Machine-learning estimates, not calculations

{"formula": "hexagonal Nb4AlC3(0001) deposited on TiO2(112) [I41/amd]", "xc": "ML-predicted r²SCAN+rVV10", "remark": "this method failed a lab check: work of separation", "W_sep [J/m^2]": 2.21}
{"formula": "Pm-3m ScPt3(100) on Pnma BaH2(100)", "xc": "ML-predicted r²SCAN+rVV10", "remark": "this method failed a lab check: work of separation", "W_sep [J/m^2]": 2.3}
{"formula": "Pm-3m Ni3Si(111) on P63/mmc V2GaC(0001)", "xc": "ML-predicted r²SCAN+rVV10", "W_sep [J/m^2]": 5.46}
{"formula": "cubic ScS(100) deposited on orthorhombic BiInO3(110)", "xc": "ML-predicted r²SCAN+rVV10", "remark": "this method failed a lab check: work of separation", "W_sep [J/m^2]": 1}